Estimates for ideal, clean interfaces

polar orthorhombic hafnia-type ZrO2(100)/Mg(0001) interface | estimated r2SCAN+rVV10 (remark: this method failed a lab check: a work of adhesion's change between two substrates) | work of separation: 1 J/m²